Surrogate-model predictions for known or invented materials.

Within ML-r²SCAN+U, Cs2O2Zn (P21/c) (at 300 K) is found to have a frequency below which heat is carried (90%) of 127 cm-1. Within ML-r²SCAN+rVV10, the (01-12) surface of BaNa2Sr2Cd2Sb4 (P-3m1) is found to have a predicted gap at face of 0.63 eV. Within ML-r2SCAN meta-GGA, Ta7Co14Si14Ru3Pt5 (P4/mbm) is found to have a Curie Weiss temperature of 97 K. The point defect Vac_S in Ag2SSe3Y2 (C2) (in the growth that favours it most) was studied in ML-r²SCAN+rVV10 with HSE06 band edges (remark: further charges may be stable), where its formation energy with Fermi level at valence band top (charge -1) equals 4.34 eV.